Estimated by a model fitted to DFT

According to surrogate DFT-HSE06, Ca on Si's site next to P on Si's site in Si2N2O (space group Cmc21) (remark: shallow levels aren't counted) has a transition level ε(1+/0) measured down from the CBM of 5.57 eV. According to ML-DFT-HSE06, N on O's site next to interstitial H in rutile SnO2 (space group P42/mnm) (remark: shallow levels aren't counted) has a transition level ε(5+/1+) measured down from the CBM of 2.39 eV. At the ML-DFT-HSE06 level, Zr on Mg's site next to interstitial Li in MgO (space group Fm-3m) (remark: shallow levels aren't counted) shows a transition level ε(1+/0) measured down from the CBM of 0.29 eV. According to ML-DFT-HSE06, Ag on Zn's site next to Li on Ga's site in InGaZnO4 (space group P2/m) (an ordered alloy) (remark: shallow levels aren't counted) has a transition level ε(2-/3-) measured down from the CBM of 1.12 eV. At the ML-DFT-HSE06 level, the Be_C–F_i center in cubic diamond (C) (remark: shallow levels aren't counted) shows a transition level ε(1-/2-) measured down from the CBM of 1.96 eV. At the ML-predicted DFT-HSE06 level, the Al_Ga–Ta_In center in CuAu-I ordered In0.5Ga0.5As (ordered arrangement of the alloy atoms) (remark: shallow levels aren't counted) shows a transition level ε(1+/0) measured down from the CBM of 0.03 eV. At the surrogate DFT-HSE06 level, the Mo_B–Zr_B center in c-BN (remark: shallow levels aren't counted) shows a transition level ε(0/1-) measured down from the CBM of 0.84 eV. According to ML-DFT-HSE06, the Be_Hf–Mg_Hf center in monoclinic HfO2 (space group No. 14) (remark: shallow levels aren't counted) has a transition level ε(1+/0) measured down from the CBM of 5.13 eV.